Within ML-r²SCAN+rVV10 with HSE06 band edges, the nickel disilicide (110)/monolayer zirconium nitride chloride contact (remark: this method failed a lab check) is found to have an electron barrier of 0.27 eV.
the iridium oxide (110)/monolayer tungsten diselenide contact was studied in ML-r²SCAN+rVV10 with HSE06 band edges (remark: this method failed a lab check), where its electron barrier equals 1.75 eV.
Within ML-r²SCAN+rVV10 with HSE06 band edges, the 1T-TaS2/monolayer germanium monosulfide contact (remark: this method failed a lab check) is found to have an electron barrier of 1.94 eV.
Within ML-r²SCAN+rVV10 with HSE06 band edges, monolayer PtTe2 on Zr(0001) (remark: this method failed a lab check) is found to have an electron barrier of 1.00 eV.
Within ML-r²SCAN+rVV10 with HSE06 band edges, monolayer antimonene on Nb(110) (remark: this method failed a lab check) is found to have an electron barrier of 0.76 eV.
Within ML-r²SCAN+rVV10 with HSE06 band edges, the silver(110)/monolayer tungsten disulfide contact (remark: this method failed a lab check) is found to have an electron barrier of 0.39 eV.
monolayer MoS2 on Mo(110) was studied in ML-r²SCAN+rVV10 with HSE06 band edges (remark: this method failed a lab check), where its electron barrier equals 0.75 eV.
Within ML-r²SCAN+rVV10 with HSE06 band edges, the niobium carbide (100)/monolayer palladium diselenide contact (remark: this method failed a lab check) is found to have an electron barrier of 0.72 eV.
Within ML-r²SCAN+rVV10 with HSE06 band edges, monolayer BiOBr on Cr(110) (remark: this method failed a lab check) is found to have an electron barrier of -0.58 eV.
Within ML-r²SCAN+rVV10 with HSE06 band edges, the Ti2CCl2/monolayer tungsten disulfide contact (remark: this method failed a lab check) is found to have an electron barrier of 0.94 eV.
Within ML-r²SCAN+rVV10 with HSE06 band edges, the hafnium ditelluride/monolayer germanium monosulfide contact (remark: this method failed a lab check) is found to have an electron barrier of 1.72 eV.
the titanium carbide (100)/monolayer WSSe (Se side down) contact was studied in ML-r²SCAN+rVV10 with HSE06 band edges (remark: this method failed a lab check), where its electron barrier equals 1.20 eV.
Within ML-r²SCAN+rVV10 with HSE06 band edges, the platinum ditelluride/monolayer tin diselenide contact (remark: this method failed a lab check) is found to have an electron barrier of 0.15 eV.
Within ML-r²SCAN+rVV10 with HSE06 band edges, the iridium oxide (110)/monolayer MoSSe (S side down) contact (remark: this method failed a lab check) is found to have an electron barrier of 1.15 eV.
the Ta2Se/monolayer bismuth telluride contact was studied in ML-r²SCAN+rVV10 with HSE06 band edges (remark: this method failed a lab check), where its electron barrier equals -0.73 eV.
monolayer Bi2Se3 on Nb2CS2 was studied in ML-r²SCAN+rVV10 with HSE06 band edges (remark: this method failed a lab check), where its electron barrier equals 0.17 eV.
Within ML-r²SCAN+rVV10 with HSE06 band edges, monolayer InSe on 1T-TaSe2 (remark: this method failed a lab check) is found to have an electron barrier of 0.84 eV.
Within ML-r²SCAN+rVV10 with HSE06 band edges, the nickel disilicide (111)/monolayer WSi2N4 contact (remark: this method failed a lab check) is found to have an electron barrier of 1.47 eV.
the dicalcium nitride/monolayer MoSSe (Se side down) contact was studied in ML-r²SCAN+rVV10 with HSE06 band edges (remark: this method failed a lab check), where its electron barrier equals 0.44 eV.
Within ML-r²SCAN+rVV10 with HSE06 band edges, the zinc(0001)/monolayer platinum ditelluride contact (remark: this method failed a lab check) is found to have an electron barrier of 0.60 eV.
Within ML-r²SCAN+rVV10 with HSE06 band edges, the rhodium(110)/monolayer molybdenum ditelluride contact (remark: this method failed a lab check) is found to have an electron barrier of 0.76 eV.
Within ML-r²SCAN+rVV10 with HSE06 band edges, the antimony(0001)/monolayer germanium selenide contact (remark: this method failed a lab check) is found to have an electron barrier of 1.05 eV.
Within ML-r²SCAN+rVV10 with HSE06 band edges, the nickel disilicide (110)/monolayer indium monoselenide contact (remark: this method failed a lab check) is found to have an electron barrier of 0.52 eV.
Within ML-r²SCAN+rVV10 with HSE06 band edges, monolayer SnO on As(01-12) (remark: this method failed a lab check) is found to have an electron barrier of 2.11 eV.